Values estimated by a neural network for known or invented materials (not first-principles results).

## SrBi<sub>2</sub>O<sub>4</sub>(100) [C2/m]/HfSiO<sub>4</sub>(110) [I4<sub>1</sub>/amd]
ML-r²SCAN+rVV10 results
remark: this method failed a lab check
work of separation: 0.61 J/m²

## AgBr(100) [Fm-3m]/GeO<sub>2</sub>(110) [P4<sub>2</sub>/mnm]
ML-r²SCAN+rVV10 results
remark: this method failed a lab check
work of separation: 0.57 J/m²

## Sn(101) [I4<sub>1</sub>/amd]/LiTaO<sub>3</sub>(11-20) [R3c]
ML-r²SCAN+rVV10 results
remark: this method failed a lab check
work of separation: 0.54 J/m²

## Mo<sub>2</sub>C(101) [Pbcn]/RbSmS<sub>2</sub>(0001) [R-3m]
ML-r²SCAN+rVV10 results
remark: this method failed a lab check
work of separation: 0.44 J/m²